Estimated by a model fitted to DFT

{"compound": "HfZrO4", "space_group": "Pc", "system": "K on Hf's site next to P on Hf's site, an ordered alloy", "method": "surrogate DFT-HSE06", "binding energy Eb (positive = bound) for neutral defects [eV]": 4.92}
{"compound": "beta-Ga2O3", "space_group": "C2/m", "system": "Y on Ga's site next to interstitial F", "method": "ML-DFT-HSE06", "binding energy Eb (positive = bound) for Y_Ga⁰ + Fᵢ⁰ -> (Y_Ga–Fᵢ)⁰ [eV]": 0.62}
{"compound": "α-alumina", "system": "Ag_Al-Oᵢ associate", "method": "ML-predicted DFT-HSE06", "binding energy Eb (positive = bound) for Fermi energy at mid-gap [eV]": 0.46}
{"compound": "bixbyite yttrium oxide", "system": "Hᵢ-Nᵢ associate", "method": "ML-estimated DFT-HSE06", "binding energy Eb (positive = bound) for Fermi energy at the conduction band edge [eV]": -0.6}